# ML estimates for possibly hypothetical materials (not first-principles results)

1. Bi₈IrZn₂ in C2/m, monoclinic: ML-r2SCAN shear modulus G 11.7 GPa